# Properties predicted by machine learning for materials that may not exist

formula, symmetry, system, method, energy cost of swapping two nearby atoms [eV]
COSc₃, "Pm-3m, no. 221", "one oxygen and one scandium atom with their lattice sites swapped, charge: 0", ML-r²SCAN, 7.33